Surrogate-model predictions

Calculations on the complex formed by an interstitial vanadium atom and the gallium self-interstitial in alpha-gallium nitride with ML-HSE06 yield a binding energy of the complex for Ga<sub>i</sub><sup>+</sup> + vanadium<sub>i</sub><sup>2+</sup> → (Ga<sub>i</sub>-vanadium<sub>i</sub>)<sup>3+</sup> (energy released on pairing) of 0.27 eV.

With estimated HSE06, we obtain for Na on Be's site next to Sb on Be's site in wurtzite BeO a binding energy evaluated at mid-gap of 0.79 eV.

With estimated HSE06, we obtain for the Sb_Ga-H_i complex in zinc-blende GaAs (space group F-43m) a E_B (neutral) of 2.03 eV.

With ML-HSE06, we obtain for a single Fe atom replacing Hf in the first coordination shell of Ba substituting for Hf in m-HfO2 an energy lowering upon pairing, Ba_Hf(0) + Fe_Hf(0) → Ba_Hf–Fe_Hf(0) of 1.2 eV.

With estimated HSE06, we obtain for substitutional P on the Si site adjacent to substitutional Ta on the Si site in orthorhombic Si2N2O a binding energy (positive if they attract) (P_Si(+1) + Ta_Si(+1) → P_Si–Ta_Si(+2)) of -0.38 eV.

Calculations on As_i with charge -1 in SnO2 (space group P42/mnm) (rutile) with surrogate r2SCAN yield a diffusion barrier of 0.89 eV.

Calculations on the 0 state of Te on the N site paired with a N vacancy in AlN (space group P63mc) (wurtzite) with surrogate r2SCAN yield a rate-limiting migration barrier of 5.02 eV.

With surrogate HSE06, we obtain for Ge on the Si sublattice and the Li_i defect side by side in quartz (SiO2) (space group P3221) (remark: shallow levels aren't counted) a E(+1/-1) − E_VBM of 5.45 eV.

Calculations on Ge on W's site next to interstitial Na in bulk 2H-WS2 with surrogate HSE06 (remark: shallow levels aren't counted) yield a thermodynamic 0/-1 level above the valence band of 0.16 eV.

With ML-HSE06, we obtain for the Re_Al-O_i complex in corundum (Al2O3) a neutral binding energy of 2.57 eV.

With surrogate HSE06, we obtain for the Mg_La-Si_La complex in A-La2O3 (remark: shallow levels aren't counted) a ε(+2/0) above the valence band maximum of 0.83 eV.

Calculations on Mn_Cd + V_Cd complex [-1] in zinc-blende CdTe with ML-estimated r2SCAN yield a migration energy of 1.26 eV.

With ML-predicted HSE06, we obtain for a nearest-neighbor pair of a lithium interstitial and silicon at a phosphorus site in zinc-blende InP a binding energy (Fermi level at mid-gap) of 0.44 eV.

Calculations on the -2 state of Ni(Si) diffusing via V(Si) in SiC (space group P63mc) (4H) with estimated r2SCAN yield a migration enthalpy of 3.46 eV.

With ML-estimated HSE06, we obtain for the As_Hf substitutional defect with Lu substituting for Hf as its nearest neighbour in Hf0.5Zr0.5O2 in hafnia's polar orthorhombic form, with Hf and Zr in alternate (001) planes a binding energy (positive if they attract) (As_Hf(+1) + Lu_Hf(0) → As_Hf–Lu_Hf(+1)) of 0.3 eV.

Calculations on Si replacing a C atom next to an extra, interstitial Be atom in cubic diamond (C) with estimated HSE06 (remark: shallow levels aren't counted) yield a ε(+1/0) − E_V of 3.26 eV.

With surrogate HSE06, we obtain for the V_Al-V_Al pair in B3 AlAs (remark: shallow levels aren't counted) a -2/-3 ionization level above the VBM of 1.59 eV.

With ML-estimated HSE06, we obtain for diffusing N interstitials in the +3 charge state in BAs (space group F-43m) (zinc-blende) a hopping barrier for long-range diffusion of 1.79 eV.

Calculations on the Ba_Ga-V_As pair in CuAu-I ordered InGaAs2 (an ordered alloy) with ML-predicted HSE06 (remark: shallow levels aren't counted) yield an energy of the +1/0 transition above the valence band top of 0.2 eV.

Calculations on a Cl atom occupying an O site paired with a vacancy on the Y site in bixbyite Y2O3 with ML-HSE06 yield a reaction energy gain for Cl_O(+1) + v_Y(0) → Cl_O–v_Y(+1) of 2.22 eV.

With surrogate r2SCAN, we obtain for Zn hopping via vacancies in TaN (space group P-6m2) (WC-type, on N's site, paired with a vacancy of N) a long-range migration barrier of 4.55 eV.

With surrogate HSE06, we obtain for Pt replacing a Si atom beside Ge in place of one Si atom in silicon a binding energy (positive if they attract) (Ge_Si(0) + Pt_Si(0) → Ge_Si–Pt_Si(0)) of 0.1 eV.

Calculations on a complex of a Be atom occupying a B site and Cd substituting for B in cubic BN with ML-estimated HSE06 yield a reaction energy gain for Be_B(-1) + Cd_B(-1) → Be_B–Cd_B(-2) of -0.94 eV.

With ML-estimated HSE06, we obtain for S on the O site next to a Ti_Zn substitution in wurtzite ZnO (remark: shallow levels aren't counted) a distance of the +2/+1 level below the conduction band of 0.34 eV.